Machine-learning estimates, not calculations

ML-estimated r2SCAN+rVV10 gives a film of BAs(110) (F-43m) on Nb2O5(100) (C2/c) a work of separation of 1.31 J/m².
ML-estimated r2SCAN+rVV10 predicts that Sc(0001) in contact with MgTiO3(10−14) (ilmenite type) (remark: this method failed a lab check: a work of adhesion's change between two substrates) has a work of separation of 2.17 J/m².
ML-estimated r2SCAN+rVV10 gives a film of W5Si3(110) (I4/mcm) on InGaP2(112) (P-4m2) [zincblende (110)] (remark: this method failed a lab check: work of separation) a work of separation of 2.53 J/m².
ML-estimated r2SCAN+rVV10 gives a film of CaTi2O4(001) (Cmcm) on ScTaO4(010) (P2/c) (remark: this method failed a lab check: work of separation) a work of separation of 1.65 J/m².
ML-estimated r2SCAN+rVV10 gives a film of ZrSiSe(001) (P4/nmm) on Rb3AuO(100) (Pm-3m) (remark: this method failed a lab check: work of separation) a work of separation of 0.46 J/m².
ML-estimated r2SCAN+rVV10 gives a film of MoO2(100) (P42/mnm) on BaBr2(001) (Pnma) (remark: this method failed a lab check: work of separation) a work of separation of 0.36 J/m².
ML-estimated r2SCAN+rVV10 predicts that a film of ScAl3(110) (Pm-3m) on TaSe3(10-2) (P21/m) has a work of separation of 1.52 J/m².
ML-estimated r2SCAN+rVV10 predicts that a film of Co2Si(100) (Pnma) on Ta2Ni(110) (I4/mcm) has a work of separation of 5.96 J/m².
ML-estimated r2SCAN+rVV10 predicts that a film of Ti(0001) (P63/mmc) on Ba2ZrO4(001) (I4/mmm) (remark: this method failed a lab check: work of separation) has a work of separation of 1.5 J/m².
ML-estimated r2SCAN+rVV10 gives Pm-3m SrTl(111) on P4/mmm FePt(100) a work of separation of 2.47 J/m².
ML-estimated r2SCAN+rVV10 gives a film of TaN(10-10) (P-6m2) on BaTiO3(110) (P4mm) (remark: this method failed a lab check: work of separation) a work of separation of 1.34 J/m².
ML-estimated r2SCAN+rVV10 gives a film of TaSi2(10-11) (P6422) on ScNbO4(010) (P2/c) (remark: this method failed a lab check: work of separation) a work of separation of 1.2 J/m².
ML-estimated r2SCAN+rVV10 predicts that a film of V2AlC(0001) (P63/mmc) on HoTl(100) (Pm-3m) has a work of separation of 3.45 J/m².
ML-estimated r2SCAN+rVV10 gives a film of LaMg(100) (Pm-3m) on HfRu(100) (Pm-3m) a work of separation of 3.75 J/m².
ML-estimated r2SCAN+rVV10 predicts that a film of SmRh(100) (Pm-3m) on Pd3Te2(010) (Cmcm) has a work of separation of 3.02 J/m².
ML-estimated r2SCAN+rVV10 gives a film of ScSi(001) (Cmcm) on Sb2Te(0001) (P-3m1) a work of separation of 0.91 J/m².